Estimates, from a fitted model

# ML-estimated highest phonon frequency [cm⁻¹]; ML-estimated rigidity modulus [gigapascals]; ML-estimated Debye temperature θ_D [K]
Al2Co6S9: 431 46 390
NaMnCo2F9: 644 26 370
BaCS3: 1167 12 210
GeB₄: 1066 140 890
lanthanum dysprosium oxide: 600 70 400
CsCdC2: 1719 10 150
Zn₃V₂SrH₂O₁₀: 1751 37 400
DyHo3V4O16: 898 52 420
SrAsP₂: 434 28 280
SnNiGa: 209 45 300
LiAs3: 373 17 260
K3Sb2I9: 174 6.3 120
ZnDy₂S₄: 351 29 280
Sr₂CaP₂: 243 24 280
MgCa₂Ge₂O₇: 843 24 370
YRuAsO6: 796 67 480